# Learned estimates of DFT results for possibly hypothetical materials (not simulated directly)

1. GaAg3La (Cmcm): ML-DFT-r2SCAN optical dielectric constant (imaginary part, 633 nm) 13